Neural-network predictions for real and hypothetical materials

| Formula | Space group | Method | Result |
|---|---|---|---|
| LaTe(0001) surface | #164 | ML-RPBE | energy of nitrogen adsorption with the revised Perdew–Burke–Ernzerhof (RPBE) functional -1.55 eV |
| Ba<sub>14</sub>TiBeAs<sub>7</sub>N<sub>23</sub> | #2 | ML-HSE06 hybrid DFT | estimated VBM–CBM gap 3.02 eV |